Estimates, from a fitted model

MgPtHo, ML-estimated room-temperature resistivity: 16.2 μΩ cm (RT)